ML-r2SCAN+rVV10 gives the (201) surface of YScTe3Se [P-1] a surface energy γ of 0.42 J m⁻².
ML-HSE06, on the structure from r2SCAN gives GaCr2VO6 [R3] a high-frequency dielectric constant of 4.90.
ML-r²SCAN predicts that amorphous Si41N59 at 2.821 g/cm³ (remark: a learned potential made the glass) has an εs of 7.37.
ML-r2SCAN with HSE06 band edges predicts that the Ge(111)–Zr3Co interface (remark: this method failed a lab check) has an electron Schottky barrier of 0.45 eV.
ML-r2SCAN+rVV10 gives amorphous Sn74Se14In7Zn5 oxide (remark: a learned potential made the glass) a Young's modulus of elasticity of 112 GPa.
ML-r²SCAN gives GaAgIrLa2 [P2_1/m, #11] a Drude plasma energy ħΩ_p of 2.79 eV.
ML-r2SCAN+rVV10 gives Sr3CaCd2As2P2 [C2/c] a predicted band gap of 1.22 eV.
ML-r2SCAN+rVV10 gives a neutral Se monovacancy (V_Se) in In3SbSe3 [R3m, #160] (Se-rich) a formation energy E_f of 2.10 eV.